Machine-learning estimates, not calculations

According to ML-predicted HSE06 hybrid DFT, Cu_{i}-In_{C} in 3C-carborundum (remark: shallow levels aren't counted) has a transition level above valence band (+2/+1) of 0.51 eV.
At the estimated HSE06 hybrid DFT level, In on Hf's site next to Ni on Hf's site in monoclinic HfO2 [P21/c] (remark: shallow levels aren't counted) shows a transition level above valence band (-2/-3) of 1.94 eV.
At the ML-HSE06 hybrid DFT level, Sn_{Al}-C_{Al} in α-aluminium oxide shows a binding energy (positive if they attract) (Fermi level at the valence band's top) of -0.48 eV.
According to ML-HSE06 hybrid DFT, F_{N}-C_{N} in wurtzite gallium(III) nitride [P6_3mc] (remark: shallow levels aren't counted) has a transition level above valence band (+1/-1) of 3.03 eV.